Surrogate-model predictions

| formula | space group | system | theory | remark | result |
|---|---|---|---|---|---|
| zinc-blende AlAs | - | substitutional In on the Al site next to Be occupying one Al site | surrogate HSE06 | - | equilibrium binding energy at the conduction band's bottom 0.05 eV |
| Al2O3 | - | diffusing Co interstitials in charge state +3, θ-phase | estimated r2SCAN | - | long-range migration barrier 1.37 eV |
| wurtzite BeO | - | S_O-Cu_i complex | ML-estimated HSE06 | - | binding energy (positive if they attract) (between neutral defects) 0.95 eV |
| 2H-MoS2 | P63/mmc | Ca_Mo-Fe_Mo complex | surrogate HSE06 | shallow levels aren't counted | transition level above valence band (-1/-2) 0.7 eV |
| fluorite CaF2 | - | nearest-neighbor pair of interstitial Cl and an Y atom occupying a Ca site | ML-estimated HSE06 | shallow levels aren't counted | 0/-2 charge-state transition energy above the VBM 9.15 eV |
| Hf0.5Zr0.5O2 in hafnia's polar orthorhombic form, with Hf and Zr in alternate (001) planes | - | Te_O-Y_Hf pair | estimated HSE06 | - | neutral complex dissociation energy 1.57 eV |
| zinc-blende CdTe | - | one O atom in place of a host Te atom and a single P atom replacing Te on neighbouring sites | ML-estimated HSE06 | - | binding energy in the neutral charge state 0.1 eV |
| hexagonal La2O3 | - | H interstitial directly beside S occupying one O site | estimated HSE06 | - | binding energy associated with S_O(+6) + H_i(+1) → S_O–H_i(+7) -0.58 eV |